Rough figures, taken from calculations and perturbed at random

[approximate r2SCAN] Ta (Im-3m), zirconium hopping via vacancies, bcc, on Ta's site, paired with a vacancy of Ta: migration barrier (in all three dimensions) = 0.34 eV
[approximate HSE06] monoclinic HfO2 (P21/c), Sn_Hf substitution beside lanthanum at a hafnium site: binding energy (positive if they attract) (La_Hf(-1) + Sn_Hf(-2) → La_Hf–Sn_Hf(-3)) = 0.13 eV
[approximate HSE06] α-Al2O3, V_Al vacancy beside gallium at an aluminum site (remark: Ga_Al–v_Al can rearrange into a lower defect; v_Al can rearrange into a lower defect): energy lowering upon pairing, Ga_Al(0) + v_Al(-3) → Ga_Al–v_Al(-3) = 0.4 eV
[approximate HSE06] ZB GaAs, one O atom in place of a host As atom in the first coordination shell of an interstitial H atom: binding energy (positive if they attract) (Fermi level at mid-gap) = 1.58 eV